Estimates for ideal, clean interfaces

surrogate r2SCAN+rVV10 run on nickel(100) grown on NaHoS2(10-14) (remark: this method failed a lab check: work of separation) finished: work of separation = 1.73 J/m²
surrogate r2SCAN+rVV10 run on zirconium nitride (100) grown on iridium(111) finished: work of separation = 3.73 J/m²
surrogate r2SCAN+rVV10 run on I-42d AgAlS2(101) on Ibam SiSe2(010) finished: work of separation = 0.33 J/m²
surrogate r2SCAN+rVV10 run on trinickel boride (011) grown on Ir2Si(001) finished: work of separation = 4.82 J/m²
surrogate r2SCAN+rVV10 run on iron(111) grown on Ir2Si(001) finished: work of separation = 4.07 J/m²
surrogate r2SCAN+rVV10 run on potassium peroxide (110) grown on barium telluride (100) finished: work of separation = 0.63 J/m²
surrogate r2SCAN+rVV10 run on Im-3m Li(111) on P63/mcm Zr5Al3C(0001) finished: work of separation = 2.08 J/m²
surrogate r2SCAN+rVV10 run on I4/mmm Pa(110) on P4/nmm BiOI(001) (remark: this method failed a lab check: work of separation) finished: work of separation = 0.89 J/m²
surrogate r2SCAN+rVV10 run on niobium(100) grown on magnesium silicide (111) (remark: this method failed a lab check: work of separation) finished: work of separation = 2.34 J/m²
surrogate r2SCAN+rVV10 run on BiCuS2(001) grown on Sr2In2O5(100) finished: work of separation = 0.99 J/m²
surrogate r2SCAN+rVV10 run on P6/mmm YSi2(11-20) on I41md NbAs(001) finished: work of separation = 3.38 J/m²
surrogate r2SCAN+rVV10 run on dysprosium(0001) grown on KSmS2(10-14) (remark: this method failed a lab check: work of separation) finished: work of separation = 1.24 J/m²
surrogate r2SCAN+rVV10 run on film of tungsten(110) on B-terminated rhenium diboride-structured rhenium diboride (0001) (remark: this method has passed no lab check, and failed one on pairs that react) finished: work of separation = 4.92 J/m²
surrogate r2SCAN+rVV10 run on lanthanum antimonide (100) grown on LaCuO3(10-14) finished: work of separation = 2.1 J/m²
surrogate r2SCAN+rVV10 run on NbRu(110) grown on chrome carbide (001) finished: work of separation = 5.32 J/m²
surrogate r2SCAN+rVV10 run on thorium monophosphide (100) grown on Ba2Nb5O9(001) finished: work of separation = 2.04 J/m²
surrogate r2SCAN+rVV10 run on P63/mcm Zr5Si3(0001) on Fm-3m ErAs(100) finished: work of separation = 2.02 J/m²
surrogate r2SCAN+rVV10 run on zirconium digermanide (010) grown on cesium lead chloride (110) (remark: this method failed a lab check: work of separation) finished: work of separation = 0.67 J/m²
surrogate r2SCAN+rVV10 run on film of CuPd(110) on δ-MoN-structured molybdenum mononitride (10−11) (remark: this method has passed no lab check, and failed one on pairs that react) finished: work of separation = 3.17 J/m²
surrogate r2SCAN+rVV10 run on Fm-3m SrSe(100) on R-3c Ga2O3(10-11) finished: work of separation = 1.43 J/m²
surrogate r2SCAN+rVV10 run on film of strontium(001) on δ-MoN-structured molybdenum mononitride (10−11) (remark: this method has passed no lab check, and failed one on pairs that react) finished: work of separation = 1.92 J/m²
surrogate r2SCAN+rVV10 run on platinum(100) grown on SrZn2As2(10-11) (remark: this method failed a lab check: work of separation) finished: work of separation = 2.39 J/m²
surrogate r2SCAN+rVV10 run on tetragonal molybdenum dioxide (101) grown on sodium magnesium fluoride (001) (remark: this method failed a lab check: work of separation) finished: work of separation = 1.18 J/m²
surrogate r2SCAN+rVV10 run on I-43m Pd16S7(110) on P42/mnm RuO2(100) finished: work of separation = 1.76 J/m²
surrogate r2SCAN+rVV10 run on film of CuPd(110) on CrB-structured yttrium monosilicide (111) (remark: this method has passed no lab check, and failed one on pairs that react) finished: work of separation = 3.03 J/m²
surrogate r2SCAN+rVV10 run on NiMnSb(111) grown on Ti3Se4(10-10) finished: work of separation = 1.69 J/m²
surrogate r2SCAN+rVV10 run on I4/mmm SnF4(001) on Pa-3 PtAs2(100) finished: work of separation = 0.38 J/m²
surrogate r2SCAN+rVV10 run on strontium(10-11) grown on CaCd2As2(10-11) (remark: this method failed a lab check: work of separation) finished: work of separation = 1.44 J/m²
surrogate r2SCAN+rVV10 run on tantalum nitride (10-10) (P-6m2) grown on lead zirconate (001) (remark: this method failed a lab check: work of separation) finished: work of separation = 1.81 J/m²
surrogate r2SCAN+rVV10 run on Pm-3m YAg(111) on P4/nmm AcOBr(001) (remark: this method failed a lab check: work of separation) finished: work of separation = 0.41 J/m²
surrogate r2SCAN+rVV10 run on Zr3Te(110) grown on lanthanum indate (100) (remark: this method failed a lab check: work of separation) finished: work of separation = 3.67 J/m²
surrogate r2SCAN+rVV10 run on ZrRh3(100) grown on NbGa3(101) finished: work of separation = 4.2 J/m²